Estimated by a model fitted to DFT

ML-predicted r2SCAN gives the +1 state of vacancy-mediated F_O (V_O partner) in TiO2 in P42/mnm (rutile) a migration barrier of 1.84 eV.
surrogate r2SCAN gives vanadium migration by the vacancy mechanism in TaN in P-6m2 (WC-type, on N's site, paired with a vacancy of N) a migration barrier of 4.82 eV.
ML-HSE06 predicts that a nearest-neighbor pair of Ba on the Ga site and substitutional Al on the Ga sublattice in wurtzite GaN has a complex binding energy for total charge -1 of 0.14 eV.
ML-estimated HSE06 gives a nearest-neighbor pair of substitutional silicon on the tin sublattice and aluminum at a tin site in tetragonal rutile SnO2 (remark: shallow levels aren't counted) a transition level above valence band (+2/+1) of 0.07 eV.
ML-r2SCAN gives Bi(C) diffusing via V(C) [+1] in 3C-SiC a migration barrier of 6.55 eV.
ML-predicted HSE06 gives Lu on the Hf site next to a V_Hf vacancy in monoclinic HfO2 a binding energy, neutral complex from neutral partners of 0.87 eV.
ML-HSE06 predicts that interstitial W, q = +1 in InGaAs2 in P-4m2 (ordered zinc-blende) has a migration barrier of 0.9 eV.
estimated HSE06 predicts that Si at a site normally held by In and Li on the In sublattice on neighbouring sites in bixbyite In2O3 has a reaction energy gain for Li_In(0) + Si_In(+1) → Li_In–Si_In(+1) of 1.01 eV.
surrogate HSE06 gives Zr at a site normally held by Al and the Cl-on-O substitution on neighbouring sites in θ-Al2O3 (remark: shallow levels aren't counted) a 0/-2 level, VBM-referenced of 6.54 eV.
ML-estimated DFT-HSE06 predicts that vanadium at an interstitial site complexed with a substitutional Ga impurity in Si has a binding energy (positive if they attract) (Ga_Si(-1) + vanadium_i(+2) → Ga_Si–vanadium_i(+1)) of 1.1 eV.
ML-HSE06 gives an extra, interstitial H atom beside substitutional K on the Zr sublattice in baddeleyite (ZrO2) a neutral-state association energy of 4.69 eV.
ML-HSE06 predicts that P on Ca's site next to interstitial Ni in CaF2 in Fm-3m (remark: shallow levels aren't counted) has a transition level for -3/-4 relative to the VBM of 9.11 eV.
estimated r2SCAN gives the In_Si–V_Si complex in NiSi2 (fluorite-type) a migration barrier of 1.98 eV.
estimated HSE06 predicts that K on Ga's site next to W on Ga's site in zinc-blende GaP in F-43m (remark: shallow levels aren't counted) has a transition level above valence band (0/-1) of 1.13 eV.
ML-estimated HSE06 predicts that a complex of Se at an O site and a missing Zn atom in wurtzite ZnO has a binding energy of the -1 complex of 1.8 eV.
ML-estimated r2SCAN gives interstitial As in charge state 0 in ZnTe (zinc-blende) a hopping barrier for long-range diffusion of 0.44 eV.
surrogate HSE06 predicts that Ni on the Si sublattice directly beside one P atom in place of a host Si atom in orthorhombic Si2N2O has a reaction energy gain for Ni_Si(-2) + P_Si(+1) → Ni_Si–P_Si(-1) of 1.81 eV.
ML-HSE06 gives C on N's site next to Zn on Al's site in wurtzite AlN in P63mc a complex binding energy for total charge +4 of 3.58 eV.
estimated HSE06 predicts that Al on Sn's site next to Hf on Sn's site in litharge-type SnO has a binding energy (positive if they attract) (Al_Sn(+1) + Hf_Sn(0) → Al_Sn–Hf_Sn(+1)) of 0.04 eV.
surrogate HSE06 gives a complex of substitutional scandium on the boron sublattice and interstitial iron in h-BN in P63/mmc (remark: shallow levels aren't counted) a ε(+1/0) referenced to the valence band edge of 3.11 eV.
ML-predicted HSE06 gives a complex of Na replacing a La atom and a Be_i interstitial in hexagonal La2O3 a binding energy in the neutral charge state of 6.93 eV.
ML-HSE06 gives W on In's site next to interstitial F in zinc-blende InP (remark: shallow levels aren't counted) a +1/0 charge-state transition energy above the VBM of 0.94 eV.
surrogate HSE06 predicts that a nearest-neighbor pair of an extra, interstitial Cu atom and S at a Ge site in SiGe, ordered as zinc blende (the real alloy is random) has a binding energy (positive if they attract) (S_Ge(0) + Cu_i(-1) → S_Ge–Cu_i(-1)) of 1.04 eV.
ML-HSE06 gives a nearest-neighbor pair of a H interstitial and Ga on the O site in α-quartz SiO2 a binding energy (positive if they attract) (Ga_O(+3) + H_i(+1) → Ga_O–H_i(+4)) of -1.25 eV.